Estimates, from a fitted model

# ML-estimated highest phonon frequency [THz]; ML-estimated total thermal conductivity [W/(m K)]
CuSe2Br is 6.60 1.53
LiYAg2BiF9 is 15.6 0.56
CsCuN2 is 46.5 2.31
Bi2S2.99Se0.01 is 8.86 0.84
ZrSnS (space group P4/nmm) is 8.86 20.4
KB(NH2)4 is 115 1.76
K2NaGaH6 is 47.8 2.08
Cu2Bi (space group P4/nmm) is 5.91 37.4
VN8 is 67.2 3.49
BH2 is 92.5 6.5
Ce3ZrAs5 is 7.22 1.93
CuS4O10 is 37.3 3.05
Mn0.3Fe2.7P is 13.0 5.6
Co0.53Zn0.47Fe2O4 (space group Fd-3m) is 20.2 5.9
SrCo12S19 is 12.0 3.79
O9TaTi3Tl (space group P-6c2) is 27.9 1.70
KSrH3 is 30.8 3.78
SiBBrN4 is 53.8 6.7
Nb3ZnTe6 is 8.27 1.44
Zr2Sr5ZnCo2O13 is 22.6 1.83
Cr2GeO4 is 21.7 3.61
YbH3PtO5 is 60.6 3.77
K3SmBr6 is 5.62 0.72
GaAs0.81P0.19 is 10.5 12.3
Nb2Cu4O9 is 25.2 2.71
Li3RhF6 (space group P21/c) is 19.1 2.18
Cr0.1V1.9O3 is 20.3 5.3
Y2CuMnO6 (space group P21/c) is 19.3 2.57
Tl4SiS4 is 15.7 0.433
Ni2ScSbS6 is 11.8 1.90
Br12Sc7Se is 8.69 0.92
Ce3SnC is 10.3 2.38